# Neural-network predictions for possibly hypothetical materials

ML-r²SCAN+D3 run on GaSiAsS glass (atomic ratio Ga:Si:As:S = 25:13:14:48) (remark: a learned potential made the glass) finished: energy of formation per atom = -0.50 eV/atom
ML-r²SCAN run on ScPdSb (P63mc), (11-20) surface finished: electron work function = 4.03 eV
ML-r²SCAN+rVV10 run on ZnGa(HVO₄)(VO₄)·2H₂O (001) surface (P2₁, No. 4) finished: ionization potential = 7.90 eV
ML-r²SCAN run on zirconium palladium germanide Zr₂Pd₃Ge (R3̄m, No. 166), (101̄4) face finished: E_surf = 1.68 J/m^2
ML-r²SCAN+rVV10 run on Ni₃P (110)/Pt₃Te₄ (0001) (remark: this method failed a lab check) finished: work of separation = 1.27 J/m^2
ML-r²SCAN+rVV10 run on ML ZrSe₃ on an In (101) electrode finished: unrelaxed work of separation W_sep = 0.85 J/m^2
ML-r²SCAN run on Zr (P63/mmc), dilute Sb solute finished: solution energy relative to the elemental solute = -1.50 eV
ML-r²SCAN run on ordered LaGa₀.₈Al₀.₂ (112) surface (P4/mmm, No. 123) finished: E_ads of CO (r2SCAN) = -1.53 eV
ML-r²SCAN+U run on nickel iron tantalum oxide Ni₂FeTa₂O₈ (P1̄, No. 2) finished: m_e* = 8.0 mₑ
an ML model of a learned potential run on amorphous Si61Se27Y9Sr3 oxide finished: volumetric mass density = 2.90 g/cm³
ML-r²SCAN run on Sr-Ag compound Sr₄Ag (I4/m, No. 87), (100) face finished: E_surf = 0.41 J/m^2
ML-r²SCAN+rVV10 run on W–Ti–Al–O–N glass (12.6 at.% W, 11.2 at.% Ti, 10.2 at.% Al, 46.8 at.% O and 19.1 at.% N) (remark: a learned potential made the glass) finished: ΔE_form = -2.34 eV/atom
ML-r²SCAN+rVV10 run on BiInO2F2 (P2/c) finished: bulk modulus B = 99 GPa
ML-r²SCAN run on Y-Ga-Al compound YGa₆Al₅ (Cmmm, No. 65), (010) face finished: electron work function = 4.22 eV
ML-r²SCAN run on Zr3In on BeTe(001) finished: interface energy = 0.12 J/m^2
ML-r²SCAN+rVV10 with HSE06 band edges run on Hf (101̄1) contact to TiO₂ (110) (P4₂/mnm) (remark: this method failed a lab check) finished: electron Schottky barrier = 0.26 eV